Within ML-r2SCAN, ZrCu8Pd9Pt10 (space group I-4m2) is found to have a largest magnetic moment from the spin density integrated over an atomic sphere of 0.29 μ_B.
Within ML-r2SCAN, Y2Nb2Cr2Si5 (space group P-1) is found to have an imaginary part of the dielectric constant at a wavelength of 633 nm of 20.8.
Within ML-r2SCAN, CaNiAl3 (space group I4mm) is found to have an ωp,min of 5.37 eV.
Within ML-r2SCAN, LuNi2Cu2Al (space group Cmmm) is found to have a predicted band gap in the presence of spin-orbit coupling of 0.00 eV.